# Properties predicted by machine learning for real and hypothetical materials

Task: estimate the ML-r²SCAN+rVV10 and r²SCAN result for InS [R-3m].
Answer: wavenumber of the most intense infrared band 239 cm-1

Q: What does ML-r²SCAN+rVV10 and r²SCAN give for AgZn2GaTe4 [#121]?
A: The wavenumber of the most intense infrared band is 194 cm-1.

Q: What does ML-r2SCAN give for ordered Cd0.5Zn0.5S [#156]?
A: The wavenumber of the most intense infrared band is 233 cm-1.

Q: What does ML-r2SCAN give for Ta2O5 [C2]?
A: The wavenumber of the most intense infrared band is 444 cm-1.

Q: What does ML-r²SCAN+rVV10 and r²SCAN give for Na3Al3Zn4Hg2Te12 [#121]?
A: The wavenumber of the most intense infrared band is 292 cm-1.

Task: estimate the ML-r2SCAN result for KNaNdTaO5 [#2].
Answer: wavenumber of the most intense infrared band 386 cm-1

Task: estimate the ML-r²SCAN+rVV10 and r²SCAN result for TmAgP2S6 [#163].
Answer: wavenumber of the most intense infrared band 550 cm-1

Q: What does ML-r2SCAN give for ordered MgSn0.5Ge0.5P2 [#82]?
A: The wavenumber of the most intense infrared band is 360 cm-1.

Q: What does ML-r2SCAN give for CuYTe2 [P-1]?
A: The wavenumber of the most intense infrared band is 139 cm-1.

Q: What does ML-r2SCAN give for Na2Ti6O13 [#12]?
A: The wavenumber of the most intense infrared band is 401 cm-1.

Q: What does ML-r²SCAN+U+rVV10 and HSE06 give for Mn3Sc2O4I4 [#64]?
A: The wavenumber of the most intense infrared band is 461 cm-1.

Task: estimate the ML-r²SCAN+rVV10 and r²SCAN result for Rb3NbSe4 [#217].
Answer: wavenumber of the most intense infrared band 291 cm-1

Task: estimate the ML-r2SCAN result for CdV2S6 [#15].
Answer: wavenumber of the most intense infrared band 400 cm-1

Q: What does ML-r²SCAN and PBEsol+U give for Sr2TmSbO6 [Fm-3m]?
A: The wavenumber of the most intense infrared band is 579 cm-1.

Task: estimate the ML-r²SCAN+U and HSE06 result for CaLu2O4 [#62].
Answer: wavenumber of the most intense infrared band 255 cm-1

Task: estimate the ML-r2SCAN result for LuV2BiO8 [#2].
Answer: wavenumber of the most intense infrared band 762 cm-1

Q: What does ML-r²SCAN+U and PBEsol+U give for Y4MgFeSe4S4 [#12]?
A: The wavenumber of the most intense infrared band is 213 cm-1.

Q: What does ML-r2SCAN give for ZrMo2O8 [#198]?
A: The wavenumber of the most intense infrared band is 772 cm-1.

Task: estimate the ML-r2SCAN result for LaSc5V2O13 [P-1].
Answer: wavenumber of the most intense infrared band 340 cm-1

Q: What does ML-r2SCAN give for GdTmMg4V2O12 [#62]?
A: The wavenumber of the most intense infrared band is 602 cm-1.

Q: What does ML-r2SCAN give for Ca2Cu(PO4)2 [#12]?
A: The wavenumber of the most intense infrared band is 1011 cm-1.

Task: estimate the ML-r²SCAN+rVV10 and r²SCAN result for K6Ba2Sc4InSb3S20 [Cmc21].
Answer: wavenumber of the most intense infrared band 252 cm-1

Q: What does ML-r2SCAN give for Y2TeO6 [P321]?
A: The wavenumber of the most intense infrared band is 469 cm-1.

Q: What does ML-r2SCAN give for Li5Er5Se4S6O40 [#60]?
A: The wavenumber of the most intense infrared band is 1019 cm-1.